crystal, symmetry, functional, remark, result
FeMo4Ta5(001) surface, "P4/mmm, #123", ML-r2SCAN meta-GGA, -, E_ads(O) from r2SCAN -2.48 eV
Sr2TaTi4Sb2Ru, "Pmmm, #47", ML-r2SCAN meta-GGA, -, ρ(300 K) 87 μΩ cm
F2AuGa3, "Cm, #8", ML-r2SCAN meta-GGA, -, compression modulus 52 GPa
amorphous 82.4SiO2–7Ta2O5–10.7SrO (mol%), -, ML-HSE06 hybrid DFT, a learned potential made the glass, estimated Eg including tail states 5.19 eV